A fitted model's guesses for real and hypothetical materials.

GaNaGe2S6 [C2/m, #12] by ML-DFT-r2SCAN → ε∞ (r2SCAN) 4.87
Cs2Sb2Se6 [Immm, #71] by ML-r2SCAN and r2SCAN+rVV10 → high-frequency dielectric constant 6.35
Tl2Ta6Sc3N15 [P1, #1] by ML-B3LYP → high-frequency dielectric constant 9.0
K2ThTeS4O2 [Imma] by ML-DFT-HSE06 → high-frequency dielectric constant 4.57